(010) KNpSrTe₃ surface [Cmcm], from the bulk band edges by ML-r²SCAN => ionization potential 3.0 eV
(101̄7) I₁₆Rb₂Sn₃Sr surface [R3m], from the bulk band edges by ML-r²SCAN+rVV10 => ionization potential 6.3 eV
(011) C₁₉H₁₆FeOS surface [P1], from the bulk band edges by ML-HSE06 => ionization potential 5.5 eV
(011̄2) O₉Sr₃Y₄ surface [R32], from the bulk band edges by ML-r²SCAN => ionization potential 4.4 eV